# Neural-network predictions

Within ML-r2SCAN, hafnium oxide with a crystalline Hf3MoN4 overlayer, with 2 interfacial O atoms per nm² (remark: a learned potential made the glass; this method failed a lab check) is found to have a metal gate effective work function of 3.85 eV.

hafnium oxide with a Sr3Mo overlayer was studied in ML-r2SCAN (remark: a learned potential made the glass; this method failed a lab check), where its metal gate effective work function equals 3.25 eV.

Within ML-r2SCAN, alumina with a PdRu overlayer (remark: a learned potential made the glass; this method failed a lab check) is found to have a metal gate effective work function of 4.74 eV.

hafnium oxide with a Mo3Ca overlayer, with 4.5 interfacial O atoms per nm² was studied in ML-r2SCAN (remark: a learned potential made the glass; this method failed a lab check), where its metal gate effective work function equals 3.40 eV.

hafnium oxide with a largely disordered Sc3Si overlayer, with 4.5 interfacial O atoms per nm² was studied in ML-r2SCAN (remark: a learned potential made the glass; this method failed a lab check), where its metal gate effective work function equals 3.41 eV.

Within ML-r2SCAN, BeSb on amorphous ZrO2 (remark: a learned potential made the glass; this method failed a lab check) is found to have a metal gate effective work function of 3.79 eV.

Within ML-r2SCAN, hafnium oxide with a Mo3Pb overlayer (remark: a learned potential made the glass; this method failed a lab check) is found to have a metal gate effective work function of 4.11 eV.

alumina with a crystalline HfMoC2 overlayer, with 7 interfacial O atoms per nm² was studied in ML-r2SCAN (remark: a learned potential made the glass; this method failed a lab check), where its metal gate effective work function equals 4.53 eV.